Estimates for ideal, clean interfaces

According to ML-predicted r2SCAN+rVV10, TiAlN₂(110) [rock salt (100)] with a Cu(110) overlayer has a W_sep of 1.79 J/m^2.
At the ML-predicted r2SCAN+rVV10 level, P63/mmc Tb(0001) on P-3m1 Ta2C(10-10) shows a W_sep of 4.59 J/m^2.